LaPt5/ZnO (0001)
functional: ML-r2SCAN with HSE06 band edges
remark: this method failed a lab check
φ_Bn: -0.41 eV

Mg2La/Cd2SeTe (001)
functional: ML-r2SCAN with HSE06 band edges
remark: this method failed a lab check
φ_Bn: -0.35 eV

NiSi/AlGaN2 (000-1)
functional: ML-r2SCAN with HSE06 band edges
remark: this method failed a lab check
φ_Bn: 1.17 eV

V3Si/4H-SiC (0001)
functional: ML-r2SCAN with HSE06 band edges
remark: this method failed a lab check
φ_Bn: 0.93 eV

Nb3Ga2/3C-SiC (100)
functional: ML-r2SCAN with HSE06 band edges
remark: this method failed a lab check
φ_Bn: 0.50 eV

ScNiGa2/AlN (10-10)
functional: ML-r2SCAN with HSE06 band edges
remark: this method failed a lab check
φ_Bn: 2.56 eV

TaRh3 on β-Ga2O3(100)
functional: ML-r2SCAN with HSE06 band edges
remark: this method failed a lab check
φ_Bn: 0.60 eV

ScAg4/Si (110), with segregated Ge
functional: ML-r2SCAN with HSE06 band edges
remark: this method failed a lab check
φ_Bn: 0.38 eV

Pt3Sn/Si (100), with segregated F
functional: ML-r2SCAN with HSE06 band edges
remark: this method failed a lab check
φ_Bn: 0.68 eV

MoNi4/Ge (100)
functional: ML-r2SCAN with HSE06 band edges
remark: this method failed a lab check
φ_Bn: 0.59 eV

PdIn/ZnSe (110)
functional: ML-r2SCAN with HSE06 band edges
remark: this method failed a lab check
φ_Bn: 1.09 eV

Ti3Pd5/H-terminated diamond (111)
functional: ML-r2SCAN with HSE06 band edges
remark: this method failed a lab check
φ_Bn: 4.55 eV

PdZn on AlGaN2(0001)
functional: ML-r2SCAN with HSE06 band edges
remark: this method failed a lab check
φ_Bn: 1.94 eV

SrGe on Cd2SeTe(001)
functional: ML-r2SCAN with HSE06 band edges
remark: this method failed a lab check
φ_Bn: -0.43 eV

HfSn/Si (100), with segregated S
functional: ML-r2SCAN with HSE06 band edges
remark: this method failed a lab check
φ_Bn: 0.28 eV

V3Sn/InAlP2 (001)
functional: ML-r2SCAN with HSE06 band edges
remark: this method failed a lab check
φ_Bn: 1.06 eV

Nb3Au on BeTe(001)
functional: ML-r2SCAN with HSE06 band edges
remark: this method failed a lab check
φ_Bn: 1.93 eV

IrTe2 on GaAs(001)
functional: ML-r2SCAN with HSE06 band edges
remark: this method failed a lab check
φ_Bn: 0.85 eV

Mg2La/CdSe (000-1)
functional: ML-r2SCAN with HSE06 band edges
remark: this method failed a lab check
φ_Bn: -0.31 eV

Ni3B/H-terminated diamond (111)
functional: ML-r2SCAN with HSE06 band edges
remark: this method failed a lab check
φ_Bn: 4.65 eV

TaAl3/SiGe (100)
functional: ML-r2SCAN with HSE06 band edges
remark: this method failed a lab check
φ_Bn: 0.55 eV

Sr5Ge3/c-BN (110)
functional: ML-r2SCAN with HSE06 band edges
remark: this method failed a lab check
φ_Bn: 1.86 eV

ZrCr2/Si (111), with segregated Sb
functional: ML-r2SCAN with HSE06 band edges
remark: this method failed a lab check
φ_Bn: 0.31 eV

NiSi2/ZnO (10-10)
functional: ML-r2SCAN with HSE06 band edges
remark: this method failed a lab check
φ_Bn: -0.12 eV